Estimates for ideal, clean interfaces

P42/nmc HfO2(001) on P2/c ScNbO4(110) by surrogate r2SCAN+rVV10 => ideal work of separation (W_sep) 1.5 J m-2